These calculated values have been blurred a little, so none is exact.

The entry for Va_Sc-mediated Ca_Sc diffusion in scandia (Sc₂O₃) (Ia3̄, bixbyite, q=-4) (remark: The guest and the vacancy have formal charges of one sign, so they may repel, and be kept together only by the definition) records the approximate DFT-r2SCAN migration barrier (in all three dimensions) as 2.7 eV.
As for Va_La-mediated Al_La diffusion in lanthana (La₂O₃) (P3̄m1, hexagonal, q=-3) (remark: The lowest form's or the saddle's largest moves, in the smaller cell and then in HSE06, add up to over 0.8 Å, so HSE06's value is less sure), the migration barrier (within the (0 0 1) plane) with approximate DFT-r2SCAN comes out at 1.37 eV.
For the migration barrier (in all three dimensions) of F migration by the interstitial mechanism in BAs (F-43m, zinc-blende, charge +1) (remark: At the lowest form or the saddle a carrier is only weakly bound, and spreads over much of the supercell; The program warned of excitonic_instability at the lowest form or on the highest hop, so an electronic state may not be the lowest), approximate DFT-r2SCAN yields about 1.9 eV.
When Va_Hf-mediated Nb_Hf diffusion in hafnia (HfO₂) (P2₁/c, monoclinic, q=-3) is treated with approximate DFT-r2SCAN, the migration barrier (along [0 0 1]) is 3.73 eV.
For As migration by the interstitial mechanism in Al2O3 (R-3c, corundum, charge +5) (remark: r2SCAN's barrier changed by +0.56 eV from the smaller supercell to the larger, so it may not be converged in the cell's size), we find the approximate DFT-HSE06 migration barrier (in all three dimensions) to be 4.22 eV.
